the interface of InAs with Al0.6875Ga0.3125As0.6875P0.3125, strained to GaAs (001) was studied in ML-HSE06 + SOC (remark: this method failed a lab check), where its hole barrier from the first layer into the second equals 0.80 eV.